| Compound | Symmetry | Functional | Maximum spin moment within an atomic sphere [Bohr magnetons] |
|---|---|---|---|
| CsVOCl3 | Pbam | ML-r2SCAN+U | 0.7 |
| tetragonal WFe3In2 | #123 | ML-r2SCAN meta-GGA | 2.6 |
| cubic SeMn4Ru | #216 | ML-r2SCAN meta-GGA | 3.4 |
| tetragonal SiNi3Hg2BAs2 | #129 | ML-r2SCAN meta-GGA | 0.3 |
| triclinic YTiGaCu4Te7 | #2 | ML-r2SCAN+rVV10 | 0.8 |
| Cr2AsSb | Pmmn | ML-r2SCAN meta-GGA | 3.2 |
| trigonal Li2Y8Co2Ge9 | #150 | ML-r2SCAN meta-GGA | 1.3 |
| L12 CuPd3 | - | ML-r2SCAN meta-GGA | 0.3 |
| monoclinic C14H10CoN8O2 | #12 | ML-r2SCAN+rVV10 | 2.5 |
| orthorhombic Ta2CoB6 | #55 | ML-r2SCAN meta-GGA | 0.8 |
| orthorhombic FrAgNpTe3 | #63 | ML-r2SCAN+rVV10 | 3.4 |
| rhombohedral FeTl2MnO6 | #148 | ML-r2SCAN+U | 3.9 |
| hexagonal Sc3Co2PtSn3 | #189 | ML-r2SCAN meta-GGA | 1.2 |
| trigonal CrGeRuIr | #156 | ML-r2SCAN meta-GGA | 2.6 |
| Yb2CuRuO6 | C2/m | ML-r2SCAN+U | 1.3 |
| Ba6Zr9V24Mo16 | C2/m | ML-r2SCAN meta-GGA | 1.0 |